Estimates, from a fitted model

Columns: ML-estimated polycrystalline bulk modulus [gigapascals]; ML-estimated thermal conductivity [W/(m K)]; ML-estimated average atomic volume [Å³]; ML-estimated highest phonon frequency [cm^-1]; ML-estimated enthalpy of formation [eV/atom]
CaZnO2 = 115 4.69 12.4 600 -2.52
Na3Lu2Ga3Ge6O21 = 101 2.79 12.4 910 -2.37
TiS1.7Se0.3 = 46.5 3.39 19.6 370 -1.41
LuCo2H2C = 149 15.4 9.3 1500 -0.37
RuSCl = 56 6.3 18.3 450 -0.68
Cs3CaSn6Br15Cl2 = 14.1 0.285 34 230 -1.32
Ta0.6W0.4B = 327 47.2 10.8 680 -0.69
Zr0.93Te0.4Se1.6 = 38.0 3.05 26 250 -1.41
SnCS3 = 17.4 1.53 22 1100 -0.15
rhenium(II) oxide (ReO) = 286 36.2 11.1 420 -0.88
ZrTi2 = 98 16.3 19.6 220 -0.04
KNa0.98Rb0.02S = 26.2 2.06 26 240 -1.31
Ca3Cu2O6 = 116 2.97 12.3 640 -2.13
Ta2AlSn = 156 17.6 18.2 350 -0.17
Pd0.9Pt0.1Br2 = 16.2 2.01 27 270 -0.43
lithium gadolinium tetraphosphate (LiGdP4O12) = 68 2.78 12.4 1300 -2.80
GaAg3(AlO3)2 = 174 5.6 11.5 730 -1.97
scandium orthotantalate (ScTaO4) = 195 5.1 11.5 850 -3.52
I4/mmm Li2Cr5O16 = 26.1 2.71 13.6 1000 -1.71
CdNiAsF = 83 6.9 15.5 320 -0.97
FeLa3O6 = 124 3.03 15.4 650 -3.27
In4Ga2O9 = 189 10.9 12.0 680 -2.03
CaPH5O5.64S0.36 = 44.5 1.12 9.9 3200 -1.83
Zn0.87Cu0.13O = 141 11.5 11.8 610 -1.67
Au6P = 130 29.7 17.1 240 0.03
CaCo2 = 92 19.8 16.1 270 -0.04
BiF2 = 63 2.37 16.0 380 -2.06
cubic Ga0.03Ti0.97Si0.994 (Fm-3m) = 142 16.6 14.9 460 -0.76
Ca3Ho2Ti5O16 = 172 1.65 11.6 820 -3.52
LaCe3As3P = 78 1.43 27 250 -1.64
NiGe2P3 = 96 14.4 18.1 400 -0.23
Mo3In7 = 101 5.2 21 230 0.02